| Crystal | Space group | System | Functional | Surface energy [J/m2] |
|---|---|---|---|---|
| TiHf<sub>4</sub>Ba<sub>3</sub>S<sub>2</sub>O<sub>11</sub>(0 0 1) | P-1, No. 2 | - | ML-DFT (r2SCAN) | 0.5 |
| ZrIr | Cmcm | (101) surface | ML-DFT (r2SCAN) | 1.9 |